compound & space group & case & method & result \\
\hline
Ba3ThTl2Cu2Te7 & C2/m & at 300 K & ML-r2SCAN+rVV10 & isotopically pure lattice thermal conductivity 0.6 W/(m K) \\
SnGaBiO$_5$ & C2/c & temperature: 300 & ML-r²SCAN & mean lattice thermal conductivity with one isotope of each element at 300 K by the Boltzmann equation in r2SCAN 4 W/(m K) \\